# Learned estimates of DFT results for materials that may not exist

According to ML-r2SCAN+rVV10, non-crystalline AlN (atomic ratio Al:N = 59:41, 2.836 g/cc) (remark: a learned potential made the glass) has a formation energy per atom (E_form) of -1.19 eV atom⁻¹.